Estimated by a model fitted to DFT

| Formula | Method | Work of separation [J/m²] |
|---|---|---|
| cobalt digermanide (110) deposited on palladium monotelluride (10-10) | estimated r²SCAN+rVV10 | 1.7 |